Surrogate-model predictions

With ML-estimated r2SCAN+rVV10, we obtain for Fm-3m VN(100) on Fm-3m NiO(100) (remark: this method failed a lab check: work of separation) a work of separation of 2.9 J/m².
Calculations on a cubic LaMg₃(110)/cubic Ac(111) stack with ML-estimated r2SCAN+rVV10 yield a work of separation of 1.5 J/m².
Calculations on P-421c Pd4S(100) on R-3c LaCuO3(10-14) with ML-estimated r2SCAN+rVV10 yield a work of separation of 2 J/m².
With ML-estimated r2SCAN+rVV10, we obtain for R-3m KLuS2(0001) on Cmme Pb2OClF(001) a work of separation of 0.3 J/m².